Estimates for ideal, clean interfaces

According to ML-predicted r²SCAN+rVV10, Si2N2O(010) (sinoite type) covered by Pt(111) (remark: this method failed its lab check) has an interface separation energy of 2.22 J/m².